## HfFePdF8 (#12)
ML-r²SCAN+U results
stiffness matrix element C66: 15.5 GPa

## Y2Zn6Sn3N18 (#38)
ML-DFT-r2SCAN results
stiffness matrix element C66: 50.0 GPa

## Mg4Ni3Ru (#123)
ML-DFT-r2SCAN results
stiffness matrix element C66: 62.9 GPa

## Lu3BiO3 (#12)
ML-DFT-r2SCAN results
stiffness matrix element C66: 52.5 GPa

## PdRhB (#10)
ML-DFT-r2SCAN results
stiffness matrix element C66: 81.9 GPa

## CaMo2O4 (#63)
ML-r²SCAN+U results
stiffness matrix element C66: 76.8 GPa

## MgZnBe2O4 (#7)
ML-DFT-r2SCAN results
stiffness matrix element C66: 85.0 GPa

## AgPdNiS3 (#5)
ML-DFT-r2SCAN results
stiffness matrix element C66: 20.9 GPa

## YAl21V5Pd12 (P4/mmm)
ML-DFT-r2SCAN results
stiffness matrix element C66: 76.6 GPa

## Sr4Ga22Ni2Au9 (#14)
ML-DFT-r2SCAN results
stiffness matrix element C66: 33.3 GPa

## TmBi2O4Br (P4/mmm)
ML-DFT-r2SCAN results
stiffness matrix element C66: 93.6 GPa

## Ba2GaAl4Si3 (P-4m2)
ML-DFT-r2SCAN results
stiffness matrix element C66: 35.8 GPa

## Sn2NbV3(PO4)6 (#1)
ML-r²SCAN+U results
stiffness matrix element C66: 48.7 GPa

## CaGeP2 (#122)
ML-DFT-r2SCAN results
stiffness matrix element C66: 20.6 GPa

## La5PSe4 (#139)
ML-r²SCAN+rVV10 results
stiffness matrix element C66: 78.2 GPa

## Y4Ho2Ni6Bi3 (#129)
ML-DFT-r2SCAN results
stiffness matrix element C66: 39.8 GPa

## ZnSeO3 (zinc selenite) (#62)
ML-DFT-r2SCAN results
stiffness matrix element C66: 46.7 GPa

## Ca6Ni2P3Pd (Cmmm)
ML-DFT-r2SCAN results
stiffness matrix element C66: 26.3 GPa

## SiPtAg6 (P4/mmm)
ML-DFT-r2SCAN results
stiffness matrix element C66: 35.8 GPa

## La2RuNi3Ge4 (#115)
ML-DFT-r2SCAN results
stiffness matrix element C66: 58.5 GPa

## CuAgPd2 (#63)
ML-DFT-r2SCAN results
stiffness matrix element C66: 44.1 GPa

## Hf6Ni2S (C2/m)
ML-DFT-r2SCAN results
stiffness matrix element C66: 64.5 GPa

## FeSnAsS4 (Imma)
ML-DFT-r2SCAN results
stiffness matrix element C66: 23.9 GPa

## Ba2ZnIn3 (#8)
ML-DFT-r2SCAN results
stiffness matrix element C66: 25.7 GPa